Learned estimates of DFT results for known or invented materials (not simulated directly).

ML-r²SCAN+rVV10 with HSE06 band edges predicts that a neodymium atom occupying a strontium lattice site in SrLaSbTe (space group R3m) (remark: further charges may be stable; 4f levels left out) has a (+1/0) CTL above the VBM of 0.88 eV. ML-HSE06 predicts that an oxygen atom occupying a copper lattice site in Ce2CuSbS5 (space group Ima2) (remark: further charges may be stable) has a (+1/0) CTL above the VBM of 0.56 eV. ML-r²SCAN+rVV10 with HSE06 band edges gives an arsenic atom occupying a selenium lattice site in Ag2In2Se3S (space group C2) (remark: further charges may be stable) a (+1/0) CTL above the VBM of 0.03 eV. ML-HSE06 gives a hydrogen interstitial in SnS2 (space group P63mc) (remark: further charges may be stable) a (+1/0) CTL above the VBM of 2.05 eV. ML-HSE06 gives a strontium atom occupying a barium lattice site in BaO (space group Fm-3m) (remark: further charges may be stable) a (+1/0) CTL above the VBM of 0.01 eV. ML-r²SCAN with HSE06 band edges gives interstitial S in MgAl2S4 (space group Fd-3m) (remark: further charges may be stable) a (+1/0) CTL above the VBM of 0.93 eV. ML-HSE06 predicts that an aluminum atom occupying a zinc lattice site in Zn2Sn2AsP3 (space group C2) (remark: further charges may be stable) has a (+1/0) CTL above the VBM of 1.38 eV. ML-HSE06 predicts that a zirconium atom occupying an yttrium lattice site in LaYO3 (space group Pnma) (remark: further charges may be stable) has a (+1/0) CTL above the VBM of 5.32 eV. ML-r²SCAN with HSE06 band edges gives a phosphorus monovacancy in KNaLiP7 (space group P212121) (remark: further charges may be stable) a (+1/0) CTL above the VBM of 1.17 eV. ML-HSE06 gives a silver interstitial in AgScTe2 (space group R-3m) (remark: further charges may be stable) a (+1/0) CTL above the VBM of 0.79 eV. ML-r²SCAN with HSE06 band edges predicts that a silicon monovacancy in KRb3Mg8Si2As4 (space group Imm2) (remark: further charges may be stable) has a (+1/0) CTL above the VBM of 0.89 eV. ML-r²SCAN+rVV10 with HSE06 band edges predicts that an antimony atom occupying a germanium lattice site in Sr2GeSe4 (space group Ama2) (remark: further charges may be stable) has a (+1/0) CTL above the VBM of 1.81 eV. ML-r²SCAN with HSE06 band edges gives a nitrogen monovacancy in Zn2InPN4 (space group Pmn21) (remark: further charges may be stable) a (+1/0) CTL above the VBM of 2.29 eV. ML-r²SCAN with HSE06 band edges gives a fluorine monovacancy in PdIrF6 (space group R-3) (remark: further charges may be stable) a (+1/0) CTL above the VBM of 0.72 eV. ML-HSE06 predicts that V on P's site in Mg2SnSiP4 (space group I-4) (remark: further charges may be stable) has a (+1/0) CTL above the VBM of 0.65 eV. ML-r²SCAN with HSE06 band edges predicts that an erbium interstitial in Er2OS2 (space group Pnma) (remark: further charges may be stable; 4f levels left out) has a (+1/0) CTL above the VBM of 2.79 eV.